# A fitted model's guesses for materials that may not exist

ML-r2SCAN meta-GGA run on BaAgGaF6 in P312 finished: estimated band-gap energy = 3.36 eV
ML-r2SCAN+rVV10 with HSE06 band edges run on Ni3P (110) (I-4) on BaAl2Te4 (100) (P4/nbm) (remark: this method failed a lab check) finished: n-type barrier height = 0.53 eV
ML-r2SCAN+rVV10 run on amorphous Bi71Ti29 oxide (remark: a learned potential made the glass) finished: Young modulus = 58 GPa
ML-r2SCAN meta-GGA run on NaAuSn2Cl6 in Pa-3 finished: G = 5.0 GPa